Surrogate-model predictions

Task: estimate the estimated r2SCAN+rVV10 result for the tetragonal MoO2(100)/tetragonal CuGaSe2(103) interface (remark: this method failed a lab check: work of separation).
Answer: ideal work of separation (W_sep) 0.9 J/m²

Q: What does estimated r2SCAN+rVV10 give for the cubic AuZn(110)/A15 Cr3Si(100) interface?
A: The ideal work of separation (W_sep) is 3.03 J/m².

Task: estimate the estimated r2SCAN+rVV10 result for the δ-Ni2Si(001)/cubic ScNiBi(110) interface (remark: this method failed a lab check: work of separation).
Answer: ideal work of separation (W_sep) 2.71 J/m²

Q: What does estimated r2SCAN+rVV10 give for Cd(0001) on top of MoO3(100) (remark: this method failed a lab check: a work of adhesion's change between two substrates)?
A: The separation work is 0.61 J/m².

Q: What does estimated r2SCAN+rVV10 give for Fm-3m Co2MnSi(211) on I4/mmm In(101)?
A: The ideal work of separation (W_sep) is 2.35 J/m².

Q: What does estimated r2SCAN+rVV10 give for the defect chalcopyrite ZnIn2Se4(100)/tetragonal LaOCl(001) interface?
A: The ideal work of separation (W_sep) is 0.25 J/m².

Task: estimate the estimated r2SCAN+rVV10 result for Im-3m W(110) on R32 Ni3S2(01-12).
Answer: ideal work of separation (W_sep) 3.76 J/m²

Q: What does estimated r2SCAN+rVV10 give for Na(110) on top of Nb2O5(111) (remark: this method failed a lab check: a work of adhesion's change between two substrates)?
A: The separation work is 1.34 J/m².